Machine-learning estimates, not calculations

formula, theory, remark, work of separation [J/m²]
YGe(010) [Cmcm] on a PrN(100) [Fm-3m] substrate, estimated r²SCAN+rVV10, this method failed a lab check: work of separation, 1.29
CoSi(100) [P213] on a HfIr3(110) [Pm-3m] substrate, estimated r²SCAN+rVV10, -, 4.5
LiGa(110) [Fd-3m] on a Mo5Si3(101) [I4/mcm] substrate, estimated r²SCAN+rVV10, -, 2.56
I-42d AgGaS2(110) on R-3m CuInO2(01-12), estimated r²SCAN+rVV10, -, 0.71
C2/c Y2GeO5(20-1) on I41/amd YVO4(100), estimated r²SCAN+rVV10, -, 1.07
TiAl(101) [P4/mmm] on a GeSb2Te4(0001) [R-3m] substrate, estimated r²SCAN+rVV10, this method failed a lab check: work of separation, 1.19
Immm Sr2PdO3(001) on R-3c AlF3(0001), estimated r²SCAN+rVV10, -, 0.47
TaGe2(10-10) [P6222] on a Zn(0001) [P63/mmc] substrate, estimated r²SCAN+rVV10, -, 2.11
Hf3Te2(001) [I4/mmm] on a SrWO4(112) [I41/a] substrate, estimated r²SCAN+rVV10, this method failed a lab check: work of separation, 0.44
film of Sc(0001) on Ni2B(112), estimated r²SCAN+rVV10, "this method has passed no lab check, and failed one on pairs that react", 4.26
La(110) [Fm-3m] on a TiAl3(001) [I4/mmm] substrate, estimated r²SCAN+rVV10, -, 2.33
Sc2S3(001) [Fddd] on a HoNiSb(110) [F-43m] substrate, estimated r²SCAN+rVV10, -, 1.18
Fm-3m Ag(111) on P312 SrGeTeO6(0001), estimated r²SCAN+rVV10, this method failed a lab check: work of separation, 0.4
V3B4(001) [Immm] on a MgI2(0001) [P-3m1] substrate, estimated r²SCAN+rVV10, this method failed a lab check: work of separation, 0.55
P-4m2 InGaSb2(100) [zincblende (110)] on Fd-3m MgAl2O4(110), estimated r²SCAN+rVV10, -, 0.59
TiGa3(101) [I4/mmm] on a Hf3AlN(001) [Cmcm] substrate, estimated r²SCAN+rVV10, -, 2.93